Estimates, from a fitted model

For each compound: ML-estimated lattice parameter [Å]; ML-estimated Young's modulus [GPa]; ML-estimated temperature of fusion [kelvins]; ML-estimated volume per atom [Å³]
cubic La$_{6}$As$_{17}$Ni$_{6}$ (I$\bar{4}$3m) | 9.56 130 1417 20.0
rhombohedral Sr$_{2}$ZnClO$_{2}$ (R$\bar{3}$m) | 4.021 79 1493 19.28
cubic Y$_{3}$SnB (Pm$\bar{3}$m) | 4.884 140 1842 24.0
cubic NaCa$_{4}$(GaN$_{2}$)$_{3}$ (Im$\bar{3}$m) | 7.37 160 1647 13.94
LaPt3Al7 (R-3c) | 8.40 160 1772 17.16
Ca6BN5 (P63/mcm) | 5.946 80 1634 16.34
rhombohedral yttrium iron borate (R32) | 9.49 170 1483 9.82
tetragonal CaCo$_{1.8}$Fe$_{0.2}$As$_{2}$ (I4/mmm) | 3.990 110 1336 16.57